README: all listed values are machine-learned estimates of what the stated method would give and should not be cited as calculations or measurements. Some random noise has been added.

The surrogate r2SCAN+rVV10 number for the relaxed separation work of the interface between Ag (111) and Mo-terminated A15-structured Mo$_{3}$Si (001) containing Mg impurities at 7.7e14 cm⁻² (remark: this method has passed no lab check, and failed one on pairs that react) is 2.01 J m-2.
The value we adopt for the surrogate r²SCAN relaxed work of separation (impurity left on the energetically preferred surface) of the NiAl (110)/TaN (11$\bar{2}$0) (ε-TaN type) stack with H at 4.8 atoms per nm² between the layers (remark: not checked against measurements) is 1.00 J m-2.
According to surrogate r²SCAN, the impurity-modified work of separation for ZrO$_{2}$ (001) (tetragonal zirconia type) covered first with S at a coverage of 2/3 ML and then with Pt (111) (remark: not checked against measurements) equals 0.15 J m-2.
Turning to Au (111) on Ta-terminated ε-Fe2N-structured Ta$_{2}$N (0001) with a sheet density of 8.3e14 B atoms per cm² trapped beneath the film (remark: this method has passed no lab check, and failed one on pairs that react), the surrogate r2SCAN+rVV10 work of separation (relaxed, with the impurity staying on whichever surface gives the lower energy) amounts to about 3.0 J m-2.
The short answer is that the surrogate r²SCAN film-substrate work of separation (including relaxation, with the impurity remaining on the surface where it is more stable) for anti-rutile-structured Ti$_{2}$N (101) covered first with Zr at a dose of 1.1e15 cm^-2 and then with Ag (001) (remark: not checked against measurements) is 3.05 J m-2.
The surrogate HSE06 functional places the E_bind (neutral defects, > 0 is attractive) for the In_{Ge}–Ru_{Ge} complex in zinc-blende SiGe (an ordered alloy) at 0.56 eV.
Question: For As on P's site next to interstitial Hf in zinc-blende GaP (F-43m), what is the E_bind (neutral defects, > 0 is attractive) in surrogate HSE06? Answer: about 0.56 eV.
We consider a defect pair of zinc in an interstitial position and lanthanum on the aluminum site in theta-Al2O3, for which the surrogate HSE06 pairing energy (neutral defects, positive = bound) is 0.3 eV.
Result for the Cu/Si (110) heterointerface hosting interstitial C (remark: an idealized interface), surrogate r²SCAN level, segregation energy (dopant energy at the best interface site minus that inside the semiconductor): -0.8 eV.
Surrogate HSE06 binding energy for neutral pair from neutral constituents (positive if bound) for a chromium substitutional on molybdenum paired with a vacant molybdenum site (Cr_Mo–Va_Mo) in molybdenite (molybdenum disulfide) (P63/mmc): 0.26 eV.
The predicted minimum segregation energy (interface minus semiconductor interior, at the most favourable site) for interstitial Ag at the interface that Si (001) forms with amorphous Hf$_{2}$La$_{2}$O$_{7}$ (remark: an idealized interface; a learned potential made the glass), using surrogate r²SCAN, is -1.7 eV.
Our surrogate r²SCAN estimate of the best-site segregation energy for the TiNi/SiGe (110) interface with Sn at a site normally held by Si (remark: an idealized interface) is -0.6 eV.
The value we adopt for the surrogate r²SCAN segregation energy (negative when the best interface site is more stable than a site inside the semiconductor) of interstitial Co at the Si (001) face beneath a layer of amorphous TiO$_{2}$ (remark: an idealized interface; a learned potential made the glass) is -1.2 eV.
If you need the binding energy (positive if they attract) (between neutral defects) for a F–W defect pair (F_i–W_i) in hexagonal lanthanum(III) oxide (P-3m1, #164), surrogate HSE06 gives 3.6 eV.
Within surrogate r²SCAN, the relaxed adhesion energy (work per area to split the interface, minimized over which surface keeps the impurity) for TiN (001) bonded to fluorite-structured NiSi$_{2}$ (110) with N at a dose of 6.1e14 cm^-2 in between (remark: not checked against measurements) comes to 1.0 J m-2.
Going by surrogate r²SCAN, the relaxed interfacial work of separation for a layer of Al (001) on a substrate of C40-structured TaSi$_{2}$ (0001) with a sheet density of 8.1e14 H atoms per cm² sandwiched between them (remark: not checked against measurements) should be 1.6 J m-2.
